Neural-network predictions:

Calculations on amorphous Al45Ca28Si23Co4 oxide with ML-r2SCAN with HSE06's shift (remark: a learned potential made the glass; this method failed a lab check) yield an estimated E$_g$ (Tauc) of 5.3 eV.
Calculations on MgO-ZrO$_2$ glass (40 mol% ZrO$_2$, balance MgO) with ML-r2SCAN with HSE06's shift (remark: a learned potential made the glass; this method failed a lab check) yield an estimated E$_g$ (Tauc) of 5.3 eV.
Calculations on SiO$_2$/Y$_2$O$_3$-doped WO$_3$ glass (12.6 mol% SiO$_2$ and 4.7 mol% Y$_2$O$_3$) with ML-r2SCAN with HSE06's shift (remark: a learned potential made the glass; this method failed a lab check) yield an estimated E$_g$ (Tauc) of 4.1 eV.
With ML-r2SCAN with HSE06's shift, we obtain for HfO$_2$-Al$_2$O$_3$-Bi$_2$O$_3$-GeO$_2$ glass (20.4 mol% Al$_2$O$_3$, 11.2 mol% Bi$_2$O$_3$ and 10.5 mol% GeO$_2$, balance HfO$_2$) (remark: a learned potential made the glass; this method failed a lab check) an estimated E$_g$ (Tauc) of 4.4 eV.
With ML-r2SCAN with HSE06's shift, we obtain for Al$_2$O$_3$-GeO$_2$-Ta$_2$O$_5$ glass (34.7 mol% GeO$_2$ and 5 mol% Ta$_2$O$_5$, balance Al$_2$O$_3$) (remark: a learned potential made the glass; this method failed a lab check) an estimated E$_g$ (Tauc) of 5.0 eV.
Calculations on Ti$_{0.82}$B$_{0.18}$O$_{1.32}$N$_{0.39}$ glass with ML-r2SCAN with HSE06's shift (remark: a learned potential made the glass; this method failed a lab check) yield an estimated E$_g$ (Tauc) of 3.3 eV.
With ML-r2SCAN with HSE06's shift, we obtain for amorphous B69P26Al5 oxide (remark: a learned potential made the glass; this method failed a lab check) an estimated E$_g$ (Tauc) of 7.7 eV.
Calculations on Al$_2$O$_3$-SiO$_2$-CaO glass (18 mol% SiO$_2$ and 18 mol% CaO, balance Al$_2$O$_3$) with ML-r2SCAN with HSE06's shift (remark: a learned potential made the glass; this method failed a lab check) yield an estimated E$_g$ (Tauc) of 5.8 eV.
With ML-r2SCAN with HSE06's shift, we obtain for amorphous La53Nb26Ti21 oxide (remark: a learned potential made the glass; this method failed a lab check) an estimated E$_g$ (Tauc) of 4.6 eV.
With ML-r2SCAN with HSE06's shift, we obtain for Al$_2$O$_3$-SiO$_2$-B$_2$O$_3$ glass (37.1 mol% Al$_2$O$_3$ and 5.7 mol% B$_2$O$_3$, balance SiO$_2$) (remark: a learned potential made the glass; this method failed a lab check) an estimated E$_g$ (Tauc) of 6.3 eV.
Calculations on Al$_2$O$_3$-BaO glass (45 mol% BaO, balance Al$_2$O$_3$) with ML-r2SCAN with HSE06's shift (remark: a learned potential made the glass; this method failed a lab check) yield an estimated E$_g$ (Tauc) of 5.4 eV.
With ML-r2SCAN with HSE06's shift, we obtain for Ge$_{0.64}$Zr$_{0.36}$O$_2$ glass (remark: a learned potential made the glass; this method failed a lab check) an estimated E$_g$ (Tauc) of 5.1 eV.
Calculations on amorphous Al62Ba38 oxynitride with 20% N with ML-r2SCAN with HSE06's shift (remark: a learned potential made the glass; this method failed a lab check) yield an estimated E$_g$ (Tauc) of 3.9 eV.
Calculations on ZrO$_2$-GeO$_2$-In$_2$O$_3$ glass (37.5 mol% GeO$_2$ and 13.6 mol% In$_2$O$_3$, balance ZrO$_2$) with ML-r2SCAN with HSE06's shift (remark: a learned potential made the glass; this method failed a lab check) yield an estimated E$_g$ (Tauc) of 4.4 eV.
Calculations on amorphous Ag65Ga20Hf8Si7 oxide with ML-r2SCAN with HSE06's shift (remark: a learned potential made the glass; this method failed a lab check) yield an estimated E$_g$ (Tauc) of 2.4 eV.
With ML-r2SCAN with HSE06's shift, we obtain for GeO$_2$-ZrO$_2$-Ga$_2$O$_3$ glass (30.9 mol% ZrO$_2$ and 10.5 mol% Ga$_2$O$_3$, balance GeO$_2$) (remark: a learned potential made the glass; this method failed a lab check) an estimated E$_g$ (Tauc) of 4.8 eV.
With ML-r2SCAN with HSE06's shift, we obtain for amorphous Ti22S15Sn2Pb61 (remark: a learned potential made the glass; this method failed a lab check) an estimated E$_g$ (Tauc) of 1.4 eV.
Calculations on amorphous Hf67Al33 oxynitride with 8% N with ML-r2SCAN with HSE06's shift (remark: a learned potential made the glass; this method failed a lab check) yield an estimated E$_g$ (Tauc) of 4.7 eV.
With ML-r2SCAN with HSE06's shift, we obtain for W$_{0.84}$Si$_{0.16}$O$_2$N$_{0.56}$ glass (remark: a learned potential made the glass; this method failed a lab check) an estimated E$_g$ (Tauc) of 3.4 eV.
With ML-r2SCAN with HSE06's shift, we obtain for amorphous B31Te36S22Se11 (remark: a learned potential made the glass; this method failed a lab check) an estimated E$_g$ (Tauc) of 1.3 eV.
With ML-r2SCAN with HSE06's shift, we obtain for amorphous B75Hf25 oxide (remark: a learned potential made the glass; this method failed a lab check) an estimated E$_g$ (Tauc) of 6.4 eV.
With ML-r2SCAN with HSE06's shift, we obtain for Al$_2$O$_3$-BaO glass (47.1 mol% Al$_2$O$_3$, balance BaO) (remark: a learned potential made the glass; this method failed a lab check) an estimated E$_g$ (Tauc) of 5.2 eV.
Calculations on SiO$_2$/B$_2$O$_3$-doped BaO glass (15 mol% SiO$_2$ and 7 mol% B$_2$O$_3$) with ML-r2SCAN with HSE06's shift (remark: a learned potential made the glass; this method failed a lab check) yield an estimated E$_g$ (Tauc) of 4.4 eV.
With ML-r2SCAN with HSE06's shift, we obtain for La$_2$O$_3$-TiO$_2$-SrO glass (35.1 mol% TiO$_2$ and 12.2 mol% SrO, balance La$_2$O$_3$) (remark: a learned potential made the glass; this method failed a lab check) an estimated E$_g$ (Tauc) of 4.7 eV.
Calculations on HfO$_2$-MgO-La$_2$O$_3$ glass (37.2 mol% MgO and 16.3 mol% La$_2$O$_3$, balance HfO$_2$) with ML-r2SCAN with HSE06's shift (remark: a learned potential made the glass; this method failed a lab check) yield an estimated E$_g$ (Tauc) of 5.5 eV.
With ML-r2SCAN with HSE06's shift, we obtain for Sb$_{62}$Si$_{28}$Te$_{10}$ glass (remark: a learned potential made the glass; this method failed a lab check) an estimated E$_g$ (Tauc) of 0.3 eV.
Calculations on Si$_{0.61}$Mg$_{0.39}$O$_{0.79}$N$_{0.55}$ glass with ML-r2SCAN with HSE06's shift (remark: a learned potential made the glass; this method failed a lab check) yield an estimated E$_g$ (Tauc) of 5.0 eV.
With ML-r2SCAN with HSE06's shift, we obtain for Al$_2$O$_3$-doped SiO$_2$ glass (18.3 mol% Al$_2$O$_3$) (remark: a learned potential made the glass; this method failed a lab check) an estimated E$_g$ (Tauc) of 6.6 eV.
With ML-r2SCAN with HSE06's shift, we obtain for As$_{48}$S$_{41}$Ga$_{11}$ glass (remark: a learned potential made the glass; this method failed a lab check) an estimated E$_g$ (Tauc) of 1.4 eV.
Calculations on amorphous B55W26Na19 oxide with ML-r2SCAN with HSE06's shift (remark: a learned potential made the glass; this method failed a lab check) yield an estimated E$_g$ (Tauc) of 4.6 eV.
With ML-r2SCAN with HSE06's shift, we obtain for Se$_{65}$Sb$_{26}$Ag$_9$ glass (remark: a learned potential made the glass; this method failed a lab check) an estimated E$_g$ (Tauc) of 1.1 eV.
With ML-r2SCAN with HSE06's shift, we obtain for ZrO$_2$-La$_2$O$_3$-Al$_2$O$_3$-TiO$_2$ glass (22.4 mol% La$_2$O$_3$, 17.5 mol% Al$_2$O$_3$ and 12.6 mol% TiO$_2$, balance ZrO$_2$) (remark: a learned potential made the glass; this method failed a lab check) an estimated E$_g$ (Tauc) of 4.8 eV.